Estimates, from a fitted model

For each compound: ML-estimated energy of formation [eV/atom]; ML-estimated thermal conductivity [W m⁻¹ K⁻¹]; ML-estimated volume per atom [Å³]
potassium tetrabromogallate (KGaBr<sub>4</sub>), -1.43, 0.62, 34
TiV<sub>2</sub> (P6<sub>3</sub>/mmc, hexagonal), -0.04, 15.9, 15.3
Mo2Ni, -0.04, 20.6, 13.9
Sr<sub>2</sub>C<sub>2</sub>S<sub>2</sub>, -1.23, 3.24, 22
Pt0.07Ru0.93, 0.01, 73, 13.7
OsPd<sub>4</sub>, 0.08, 42.4, 14.4
BaSn3As2Br18, -0.90, 0.457, 35
Sb<sub>5</sub>Mo<sub>2</sub> (R-3m, rhombohedral), -0.06, 5.5, 22
Hg<sub>5</sub>Cu<sub>6</sub>, 0.00, 49.7, 15.9
BaGeCl4 (Pbcn), -1.88, 0.60, 29
TiV<sub>2</sub>H<sub>4</sub>O<sub>9</sub>, -2.03, 2.05, 10.8
thallium pertechnetate (TlTcO<sub>4</sub>), -1.34, 1.27, 17.7
Cu<sub>3</sub>Si<sub>2</sub>O<sub>7</sub>, -1.97, 5.3, 10.7
sodium dimolybdate (Na<sub>2</sub>Mo<sub>2</sub>O<sub>7</sub>), -2.10, 2.18, 14.1
Ti<sub>4</sub>Ga, -0.26, 7.3, 16.7
Eu<sub>2</sub>Ag<sub>8</sub>B<sub>3</sub>As<sub>7</sub>, -0.23, 4.14, 18.7